# Machine-learning estimates

orthorhombic LiVO$_{2}$(HfO$_{3}$) (P2$_{1}$2$_{1}$2$_{1}$), for T = 300 K | ML-r2SCAN meta-GGA | isotopically pure lattice thermal conductivity: 2.18 W/(m K)
orthorhombic thallium neodymium telluride (TlNd$_{3}$Te$_{2}$) (Pnma) | ML-r2SCAN meta-GGA | formation energy: -1.30 eV/atom
amorphous Ge16Si12Te56Se16 | an ML model of a learned potential | density: 4.68 g/cm³
monoclinic LuMoO$_{4}$F (P2$_{1}$/c) | ML-r2SCAN meta-GGA | electronic permittivity: 3.53
tetragonal ZnInGaZrN$_{4}$(1 0 0) (I$\bar{4}$) | ML-r2SCAN meta-GGA | ionization potential: 4.60 eV
hexagonal hafnium manganese boride (HfMnB$_{4}$) (P6/mmm) | ML-r2SCAN meta-GGA (remark: without LO-TO splitting) | highest zone-center phonon: 889 cm-1
SrRuSeF (P4/nmm) | ML-r2SCAN meta-GGA | shear modulus: 40.3 GPa
Sr$_{5}$Si$_{3}$ contact to diamond(001) | ML-r²SCAN with HSE06 band edges (remark: this method failed a lab check) | electron barrier: 4.14 eV